Surrogate-model predictions

Q: What does ML-predicted r2SCAN+rVV10 give for P42/mnm CoGa3(100) on Fm-3m InTe(100)?
A: The ideal work of separation is 1.2 J/m2.

Task: estimate the ML-predicted r2SCAN+rVV10 result for Pm$\bar{3}$m YZn(111) on top of P4$_1$2$_1$2 SiO$_2$(101) (remark: this method failed a lab check: work of separation).
Answer: ideal work of separation 3.03 J/m2

Task: estimate the ML-predicted r2SCAN+rVV10 result for Cmc21 Sr2Nb2O7(010) on Pa-3 MgTe2(110).
Answer: ideal work of separation 0.39 J/m2

Task: estimate the ML-predicted r2SCAN+rVV10 result for Pm-3m ThRh3(110) on Pm-3m TlBr(110) (remark: this method failed a lab check: work of separation).
Answer: ideal work of separation 1.83 J/m2

Task: estimate the ML-predicted r2SCAN+rVV10 result for Li(110)/SiO$_2$(111) (α-cristobalite type) (remark: this method failed a lab check: a work of adhesion's change between two substrates).
Answer: ideal work of separation 1.44 J/m2

Task: estimate the ML-predicted r2SCAN+rVV10 result for Fd$\bar{3}$m ZrMo$_2$(111) on top of P6$_3$/mmc Ti$_2$GaN(0001).
Answer: ideal work of separation 5.79 J/m2

Q: What does ML-predicted r2SCAN+rVV10 give for Pnma Ni2Ge(100) on Pnma SnS(100) (remark: this method failed a lab check: work of separation)?
A: The ideal work of separation is 1.05 J/m2.

Q: What does ML-predicted r2SCAN+rVV10 give for P6/mmm YCo$_5$(11$\bar{2}$1) on top of I$\bar{4}$2m Cu$_2$CdSnTe$_4$(001) (remark: this method failed a lab check: work of separation)?
A: The ideal work of separation is 2.18 J/m2.

Task: estimate the ML-predicted r2SCAN+rVV10 result for Fm$\bar{3}$m ZrC(100) on top of C2/m NbSb$_2$(10$\bar{1}$).
Answer: ideal work of separation 1.28 J/m2

Q: What does ML-predicted r2SCAN+rVV10 give for Os(0001)/rhombohedral MoB2-type MoB$_2$(10$\bar{1}$4) (remark: this method has passed no lab check, and failed one on pairs that react)?
A: The ideal work of separation is 4.42 J/m2.

Task: estimate the ML-predicted r2SCAN+rVV10 result for Pm$\bar{3}$m SrTiO$_3$(100) on top of F$\bar{4}$3m TiPtSn(100).
Answer: ideal work of separation 1.27 J/m2

Task: estimate the ML-predicted r2SCAN+rVV10 result for P2$_1$/c ZnAs$_2$(100) on top of P4mm BaTiO$_3$(100).
Answer: ideal work of separation 0.62 J/m2

Q: What does ML-predicted r2SCAN+rVV10 give for Fd$\bar{3}$m YIr$_2$(100) on top of F$\bar{4}$3m BeS(100) (remark: this method failed a lab check: work of separation)?
A: The ideal work of separation is 2.04 J/m2.

Q: What does ML-predicted r2SCAN+rVV10 give for I4$_1$/a SrMoO$_4$(001) on top of I4$_1$/amd In$_2$S$_3$(001)?
A: The ideal work of separation is 0.67 J/m2.

Q: What does ML-predicted r2SCAN+rVV10 give for P2$_1$/m TaSe$_3$(10$\bar{1}$) on top of I$\bar{4}$2d ZnCN$_2$(110) (remark: this method failed a lab check: work of separation)?
A: The ideal work of separation is 0.27 J/m2.

Q: What does ML-predicted r2SCAN+rVV10 give for P6$_3$/mmc Ti$_2$GaN(0001) on top of I4/m CsAgO(101) (remark: this method failed a lab check: work of separation)?
A: The ideal work of separation is 2.72 J/m2.